This document contains no calculations or measurements, only machine-learned estimates of what each named method would give. Some random noise has been added.

Entry for a vacancy with one In on neighbouring lattice sites in diamond-cubic Ge (Fd-3m, No. 227) with the copper interstitial attached: surrogate HSE06 hybrid DFT attachment energy (one extra neutral interstitial joining a neutral cluster, positive if bound) = 2.5 eV.
Next is zinc at an interstitial site at an interface site in the Ti2Ga3 (relaxed from COD 1522704)/Si(111) stack (remark: an idealized interface), where surrogate r2SCAN meta-GGA puts the segregation energy per dopant atom at about -2.5 eV.
If surrogate HSE06 hybrid DFT is used for a carbon interstitial defect next to substitutional tantalum (Cᵢ–Ta_Si) in diamond cubic silicon, the resulting binding energy (positive if they attract) (between neutral defects) is about 3.1 eV.
The relaxed separation work obtained with surrogate r2SCAN meta-GGA for V(110) on TeO2(101) with boron at an areal density of 12.8 nm^-2 between them (remark: not checked against measurements) is about 3.10 J m-2.
We report the surrogate HSE06 hybrid DFT total binding energy (neutral cluster relative to all its separate neutral parts, positive if bound) for a vacancy whose nearest neighbours include two Sb and one Sn in Si (silicon) as 4.00 eV.
The surrogate r2SCAN meta-GGA value of the interface segregation energy for an interface between a-Zr0.6Tm0.4O1.54N0.17 and Si(001) containing one zinc atom in an interstitial position (remark: an idealized interface; a learned potential made the glass) is -4.4 eV.
System: the (O_i + N_Si) complex in Si (silicon); functional: surrogate HSE06 hybrid DFT; binding energy (positive if they attract) (between neutral defects): about 1.31 eV.
The binding energy E_b for neutral pair from neutral constituents (> 0 is attractive) obtained with surrogate HSE06 hybrid DFT for Li on Si's site next to Pt on Si's site in diamond cubic Si (Fd-3m) is 1.3 eV.
The value we adopt for the surrogate HSE06 hybrid DFT pairing energy (neutral defects, positive if bound) of the Cd_Ga–O_Sb pair in gallium antimonide is about 1.6 eV.
Next is substitutional phosphorus on the Si site located at the Si(001)/a-Ba0.8La0.2O1.1 boundary (remark: an idealized interface; a learned potential made the glass), where surrogate r2SCAN meta-GGA puts the segregation energy (best interface site versus semiconductor bulk, negative values favour pile-up) at -0.8 eV.
With surrogate HSE06 hybrid DFT, the total complex binding energy (summed formation energies of the neutral constituents minus that of the neutral cluster) for the PGe2V complex in Si is 2.9 eV.
System: a cluster of two Ga and two Be substituted next to a vacancy in Si-I; functional: surrogate HSE06 hybrid DFT; cluster binding energy (isolated neutral vacancy and dopants minus the neutral cluster): 5.34 eV.
